Machine-learning estimates, not calculations

crystal & space group & system & theory & E_B (neutral) [eV] \\
\hline
monoclinic HfO2 & P21/c & As on O's site next to Ca on Hf's site & ML-predicted HSE06 & 3.78 \\